Predictions of a model fitted to DFT for real and hypothetical materials

Calculations on La-doped Pt at 750 K with ML-r2SCAN meta-GGA yield a free energy of segregation to grain boundaries of -1.37 eV.
With ML-r2SCAN meta-GGA, we obtain for Na-doped Ru at 400 K a free energy of segregation to grain boundaries of -0.99 eV.
Calculations on Li-doped Al at 400 K with ML-r2SCAN meta-GGA yield a free energy of segregation to grain boundaries of -0.24 eV.
With ML-r2SCAN meta-GGA, we obtain for Au-doped Al at 450 K a free energy of segregation to grain boundaries of -0.46 eV.
Calculations on Hg-doped Cu at 750 K with ML-r2SCAN meta-GGA yield a free energy of segregation to grain boundaries of -0.52 eV.
With ML-r2SCAN meta-GGA, we obtain for Se in Ni at 900 K a free energy of segregation to grain boundaries of -0.88 eV.
With ML-r2SCAN meta-GGA, we obtain for C-doped Co at 850 K a free energy of segregation to grain boundaries of -0.65 eV.
Calculations on Zn-doped Pt at 400 K with ML-r2SCAN meta-GGA yield a free energy of segregation to grain boundaries of -0.01 eV.